# Values estimated by a neural network for real and hypothetical materials (not calculations)

- V6Sn4P10O45 [Pbcn]: ML-DFT-r2SCAN orientation-averaged linear expansion coefficient α(300 K) 4.9 ppm/K
- RuSb on amorphous Al2O3: ML-DFT-r2SCAN (remark: a learned potential made the glass; this method failed a lab check) effective gate work function φm,eff 4.65 eV
- FeBi15Br48 [Cm], (101) surface: ML-r²SCAN+rVV10 surface energy γ 0.18 J/m2
- Zn3Ru [Pmmn]: ML-DFT-r2SCAN bulk elastic modulus 146 GPa
- Ba4Sr2Nb3Tl3O18 [P21, No. 4]: ML-DFT-HSE06 estimated band gap 2.86 eV
- A15 W, dilute solid solution of iridium: ML-DFT-r2SCAN dissolution energy from the elemental solute -0.27 eV
- monolayer WSi2N4 on Au(110): ML-r²SCAN+rVV10 with HSE06 band edges (remark: this method failed a lab check) Schottky barrier Φn 1.26 eV
- Tm2Hf2InTe5C [I-4, No. 82]: ML-DFT-r2SCAN room-temperature resistivity 144 μΩ·cm
- BaSnOF4 [Pca21]: ML-DFT-HSE06 (remark: without LO-TO splitting) ω_max(Γ) 738 cm-1
- NaTi3Te6 [P-3m1, No. 164]: ML-DFT-r2SCAN shear modulus of elasticity 16.8 GPa
- RbHfF5 [Cmce, No. 64], Gd at the Hf position (Gd(Hf)): ML-DD-RSH-CAM (remark: further charges may be stable; 4f levels left out) E(0/-1) - E_VBM 3.93 eV
- LaMoO3(012) [Ibca, No. 73]: ML-r²SCAN+U ionization potential (IP) 3.76 eV